Estimated by a model fitted to DFT

Formula; Space group; System; Functional; Equilibrium binding energy at mid-gap [eV]
o-HfO2; Pca21; single Al atom replacing Hf paired with substitutional P on the O site at nearest-neighbour distance; estimated HSE06; 0.47